Predictions of a model fitted to DFT for possibly hypothetical materials:

Formula	Space group	Functional	Remark	Result
amorphous Ge16S66Sb18	-	ML-r2SCAN+D3	a learned potential made the glass	predicted gap without tail states 2.0 eV
HfZrTiMo3	No. 187	ML-r²SCAN	-	plasma frequency 4.2 eV